# Estimates from a network trained on simulations for real and hypothetical materials (not simulated directly)

Calculations on the Ge/Ga0.1875In0.8125P interface on Sn(110) with ML-HSE06 with spin–orbit coupling (remark: this method failed a lab check) yield a hole barrier from the first layer into the second of 0.90 eV.

Calculations on the AlP0.6875As0.3125/Al0.8125Ga0.1875As0.25Sb0.75 interface on In0.625Al0.375As(001) with ML-HSE06 with spin–orbit coupling (remark: this method failed a lab check) yield a hole barrier from the first layer into the second of -0.76 eV.

With ML-HSE06 with spin–orbit coupling, we obtain for the In0.25Ga0.75P0.375Sb0.625/Al0.3125Ga0.6875As0.625P0.375 interface on InP(110) (remark: this method failed a lab check) a hole barrier from the first layer into the second of 0.58 eV.

With ML-HSE06 with spin–orbit coupling, we obtain for the AlSb0.6875As0.3125/Al0.3125In0.6875As interface on GaAs(001) (remark: this method failed a lab check) a hole barrier from the first layer into the second of 0.39 eV.